{"formula": "CoAl (110) coating on In2O3 (0001) (corundum type)", "xc": "ML-r2SCAN+rVV10", "remark": "this method failed a lab check", "ideal work of separation (W_sep) [J/m^2]": 1.54}
{"formula": "Cu (111) coating on rock salt-structured NbC (001)", "xc": "ML-r2SCAN+rVV10", "remark": "this method failed a lab check", "ideal work of separation (W_sep) [J/m^2]": 2.38}
{"formula": "Ta (110) coating on CrB-structured TaB (101)", "xc": "ML-r2SCAN+rVV10", "remark": "this method failed a lab check", "ideal work of separation (W_sep) [J/m^2]": 4.90}
{"formula": "Au (001) coating on wolframite-structured MgWO4 (010)", "xc": "ML-r2SCAN+rVV10", "remark": "this method failed a lab check", "ideal work of separation (W_sep) [J/m^2]": 0.55}
{"formula": "Cu3Au (111) coating on TiSi-terminated Mn5Si3-structured Ti5Si3 (10−11)", "xc": "ML-r2SCAN+rVV10", "remark": "this method failed a lab check", "ideal work of separation (W_sep) [J/m^2]": 3.03}
{"formula": "Sr (001) coating on andalusite-structured Al2SiO5 (101)", "xc": "ML-r2SCAN+rVV10", "remark": "this method failed a lab check", "ideal work of separation (W_sep) [J/m^2]": 1.07}
{"formula": "Ti (0001) coating on C49-structured HfSi2 (111)", "xc": "ML-r2SCAN+rVV10", "remark": "this method failed a lab check", "ideal work of separation (W_sep) [J/m^2]": 4.07}
{"formula": "Co (0001) coating on pseudobrookite-structured Ta3N5 (011)", "xc": "ML-r2SCAN+rVV10", "remark": "this method failed a lab check", "ideal work of separation (W_sep) [J/m^2]": 1.99}
{"formula": "Cu (111) coating on orthorhombic perovskite-structured CaZrO3 (001)", "xc": "ML-r2SCAN+rVV10", "remark": "this method failed a lab check", "ideal work of separation (W_sep) [J/m^2]": 1.10}
{"formula": "Re (0001) coating on orthorhombic perovskite-structured LaInO3 (010)", "xc": "ML-r2SCAN+rVV10", "remark": "this method failed a lab check", "ideal work of separation (W_sep) [J/m^2]": 2.56}
{"formula": "CuAu(101) on Al2O3(11−20) (corundum structure)", "xc": "ML-r2SCAN+rVV10", "remark": "this method failed a lab check", "ideal work of separation (W_sep) [J/m^2]": 0.97}
{"formula": "Pb(111) on LiAlO2(100) (γ-LiAlO2 structure)", "xc": "ML-r2SCAN+rVV10", "remark": "this method failed a lab check", "ideal work of separation (W_sep) [J/m^2]": 0.33}
{"formula": "Pd (001) coating on Ti-terminated orthorhombic perovskite-structured CaTiO3 (010)", "xc": "ML-r2SCAN+rVV10", "remark": "this method failed a lab check", "ideal work of separation (W_sep) [J/m^2]": 1.44}
{"formula": "Rh(001) on HfC(001) (rock salt structure)", "xc": "ML-r2SCAN+rVV10", "remark": "this method failed a lab check", "ideal work of separation (W_sep) [J/m^2]": 3.80}
{"formula": "Sb(0001) on CuAlO2(01−12) (delafossite structure)", "xc": "ML-r2SCAN+rVV10", "remark": "this method failed a lab check", "ideal work of separation (W_sep) [J/m^2]": 0.45}
{"formula": "CuZn (110) coating on scheelite-structured HfGeO4 (112)", "xc": "ML-r2SCAN+rVV10", "remark": "this method failed a lab check", "ideal work of separation (W_sep) [J/m^2]": 1.57}
{"formula": "Ti(0001) on YOF(0001) (rhombohedral oxyfluoride structure)", "xc": "ML-r2SCAN+rVV10", "remark": "this method failed a lab check", "ideal work of separation (W_sep) [J/m^2]": 0.93}
{"formula": "Cu (111) coating on TiSi2 (001) (C49 type)", "xc": "ML-r2SCAN+rVV10", "remark": "this method failed a lab check", "ideal work of separation (W_sep) [J/m^2]": 3.10}
{"formula": "Al (001) coating on monoclinic tungsten trioxide-structured WO3 (001)", "xc": "ML-r2SCAN+rVV10", "remark": "this method failed a lab check", "ideal work of separation (W_sep) [J/m^2]": 1.46}
{"formula": "Ag (111) coating on Mg-terminated aluminium diboride-structured MgB2 (0001)", "xc": "ML-r2SCAN+rVV10", "remark": "this method failed a lab check", "ideal work of separation (W_sep) [J/m^2]": 2.23}
{"formula": "Ta (110) coating on In2O3 (01−12) (corundum type)", "xc": "ML-r2SCAN+rVV10", "remark": "this method failed a lab check", "ideal work of separation (W_sep) [J/m^2]": 3.61}
{"formula": "Pd (111) coating on CrB-structured YSi (010)", "xc": "ML-r2SCAN+rVV10", "remark": "this method failed a lab check", "ideal work of separation (W_sep) [J/m^2]": 3.68}
{"formula": "Zr (0001) coating on anti-CdI2-structured Ta2C (01−12)", "xc": "ML-r2SCAN+rVV10", "remark": "this method failed a lab check", "ideal work of separation (W_sep) [J/m^2]": 4.03}
{"formula": "Sb (0001) coating on anti-rutile-structured Ti2N (101)", "xc": "ML-r2SCAN+rVV10", "remark": "this method failed a lab check", "ideal work of separation (W_sep) [J/m^2]": 1.94}